# Estimates from a network trained on simulations (not first-principles results)

We ran ML-r²SCAN on Lu$_2$Mg$_3$O$_{16}$P$_4$ (#14) and found that its vibrational free energy (100 K) is 89.5 meV/atom.